Calculated results with some random noise added

crystal, symmetry, system, functional, remark, result
alpha-quartz silica, "P3221, No. 154", magnesium–fluorine defect pair (Mg_Si–F_O), approximate HSE, F_O–Mg_Si(-3) may not be converged; at or just beyond a band edge in HSE06, transition level (-3/-1) above Ev 8.66 eV
ordered Hf0.5Zr0.5O2, "Pc, No. 7", "substitutional fluorine on the oxygen site (F_O), an ordered alloy", approximate HSE, -, acceptor level (-1/0) above Ev 5.4 eV
hafnon (hafnium silicate), -, phosphorus–nitrogen defect pair (P_Si–N_O), approximate HSE, N_O–P_Si(-4) has rearranged away from the named sites; some electrons of N_O–P_Si(-4) may be the host's own, transition level (-4/-2) above Ev 6.94 eV
ferroelectric orthorhombic hafnium oxide, -, titanium–magnesium defect pair (Ti_Hf–Mg_Hf), approximate HSE, the host may rearrange around Mg_Hf–Ti_Hf(0), transition level (-2/0) above Ev 1.28 eV
cubic yttrium oxide, -, zirconium–germanium defect pair (Zr_Y–Ge_Y), approximate HSE, -, double acceptor level (-2/-1) above Ev 4.96 eV
monoclinic zirconia, "P21/c, No. 14", yttrium–magnesium defect pair (Y_Zr–Mg_Zr), approximate HSE, the host may rearrange around Mg_Zr–Y_Zr(+2); the host may rearrange around Mg_Zr–Y_Zr(+1), double donor level (+1/+2) above Ev 0.13 eV
beta-silicon nitride, "P63/m, No. 176", vacancy–hafnium defect pair (V_N–Hf_Si), approximate HSE, -, double acceptor level (-2/-1) above Ev 4.57 eV
bromellite (beryllium oxide), -, vacancy–fluorine defect pair (V_Be–F_O), approximate HSE, -, acceptor level (-1/0) above Ev 2 eV
4H-silicon carbide, -, hydrogen–vacancy defect pair (H_i–V_Si), approximate HSE, v_Si–H_i(+1) can rearrange into a lower defect; v_Si–H_i can rearrange into a lower defect; at or just beyond a band edge in HSE06, donor level (0/+1) above Ev -0.25 eV